Estimates, from a fitted model

# ML-estimated band gap energy [electron volts]; ML-estimated energy of formation [eV per atom]
ScAgS₂ | 2.07 -1.43
KB₃As₂O₁₀ | 5.14 -2.13
Li₁.₉₈Ag₀.₀₂Se | 3.55 -1.43
In₀.₈₅Ga₀.₁As₀.₉P₀.₁₅ | 0.66 -0.31
Cr₀.₀₉Sb₁.₉₁Te₃ (R-3m) | 0.24 -0.13
Tl₀.₈In₀.₅Sn₀.₅Se₂ | 1.37 -0.49
CsLi₈(Ga₇O₁₂)₃ | 4.65 -2.28
SmMnVO₅ | 1.84 -2.87